{"compound": "ZrIrAgAl", "space_group": "F-43m", "method": "ML-HSE06", "estimated band gap [eV]": 0.0}
{"compound": "AgV(SeO4)2(10-14) surface", "space_group": "R-3", "system": "from the bulk band edges", "method": "ML-HSE06", "ionization potential [eV]": 8.1}
{"compound": "Nb3Pt on top of AlN (0001)", "method": "ML-r²SCAN", "interface energy [J/m²]": 2.3}
{"compound": "Ba4LaScSn6Pt8", "space_group": "Fmm2", "method": "ML-r²SCAN", "shear modulus [GPa]": 24}
{"compound": "NaTlGa2Te4", "space_group": "I422", "method": "ML-r2SCAN+rVV10", "formation energy [eV/atom]": -0.6}
{"compound": "TaMo2C2", "space_group": "P31m", "method": "ML-GGA-PBEsol", "resistivity at 300 K [μΩ cm]": 29}
{"compound": "K2GeAs2Se3S3", "space_group": "P-3m1", "system": "temp. 300 K", "method": "ML-r2SCAN+rVV10", "isotopically pure lattice thermal conductivity [W/(m K)]": 0.9}
{"compound": "orthorhombic perovskite-type LaScO3 (010)/In (101) interface", "method": "ML-r2SCAN+rVV10 with HSE06 band edges", "electron barrier [eV]": 2.5}
{"compound": "YBi7Mo4O24", "space_group": "P1", "method": "ML-r²SCAN", "hole mass [m_e]": 6}
{"compound": "Y2Sn3Sb", "space_group": "I41/amd", "system": "single Y ↔ Sb site swap, charge: 0", "method": "ML-r²SCAN", "energy to exchange two nearby atoms [eV]": 2.2}
{"compound": "SnAlGa", "space_group": "P-4m2", "method": "ML-r²SCAN", "plasma frequency [eV]": 6.8}
{"compound": "CdSe", "space_group": "Fm-3m", "method": "ML-r²SCAN", "mean linear thermal expansion at 300 K [ppm/K]": 19}
{"compound": "dicobalt germanide", "space_group": "P4/nmm", "method": "ML-r²SCAN", "shear modulus [GPa]": 61}
{"compound": "La3BeCrS7", "space_group": "P63", "method": "ML-r²SCAN", "remark": "without LO-TO splitting", "highest zone-center phonon [cm-1]": 523}
{"compound": "xenon", "space_group": "P63/mmc", "method": "ML-r2SCAN+rVV10", "shear modulus [GPa]": 4.5}
{"compound": "MgGa2SiN4", "space_group": "I-42m", "system": "Zn incorporated on the Mg sublattice", "method": "ML-HSE06", "remark": "further charges may be stable", "transition level above valence band (0/-1) [eV]": 4.5}